Estimated by a model fitted to DFT

In(101) deposited on CrO2(100) by surrogate r²SCAN+rVV10 => work of interfacial separation 1.22 J m⁻²
CsCl(110) deposited on Nd2O2Se(0001) by surrogate r²SCAN+rVV10 => work of interfacial separation 0.41 J m⁻²
Pna21 ZnSiN2(100) on Pmn21 Cu2HgSiS4(010) by surrogate r²SCAN+rVV10 => work of interfacial separation 1 J m⁻²
Sr(10-11) deposited on Y6WO12(11-20) by surrogate r²SCAN+rVV10 (remark: this method failed a lab check: work of separation) => work of interfacial separation 1.23 J m⁻²
BaPd(010) deposited on AlInAs2(100) [zincblende (110)] by surrogate r²SCAN+rVV10 (remark: this method failed a lab check: work of separation) => work of interfacial separation 0.94 J m⁻²
Zr(0001) bonded to KBr(110) by surrogate r²SCAN+rVV10 (remark: this method failed a lab check: a work of adhesion's change between two substrates) => work of separation (WoS) 0.73 J m⁻²
Fm-3m CoSi2(110) on P42/mnm CoGa3(100) by surrogate r²SCAN+rVV10 => work of interfacial separation 2.58 J m⁻²
Pm-3m NdZn(110) on Im-3m Li(100) by surrogate r²SCAN+rVV10 => work of interfacial separation 1.35 J m⁻²
Co2MnSi(211) deposited on Nb5Si3(100) by surrogate r²SCAN+rVV10 => work of interfacial separation 3.98 J m⁻²
NiAs(10-11) deposited on Ti2GaC(0001) by surrogate r²SCAN+rVV10 => work of interfacial separation 4.5 J m⁻²
Sr(111) bonded to W5Si3(101) by surrogate r²SCAN+rVV10 (remark: this method has passed no lab check, and failed one on pairs that react) => work of separation (WoS) 2.28 J m⁻²
R3m NiS(10-11) on R-3m SrSn2As2(0001) by surrogate r²SCAN+rVV10 => work of interfacial separation 0.63 J m⁻²
Pd3B(001) deposited on ZrSi2(021) by surrogate r²SCAN+rVV10 => work of interfacial separation 3.09 J m⁻²
Pnma IrGe(001) on P-6m2 WN(10-10) by surrogate r²SCAN+rVV10 => work of interfacial separation 1.35 J m⁻²
Hf2N2S(01-11) deposited on Sr3SiO(010) by surrogate r²SCAN+rVV10 => work of interfacial separation 1.11 J m⁻²
Fm-3m TaN(100) on P3m1 CuScS2(11-20) by surrogate r²SCAN+rVV10 (remark: this method failed a lab check: work of separation) => work of interfacial separation 1.65 J m⁻²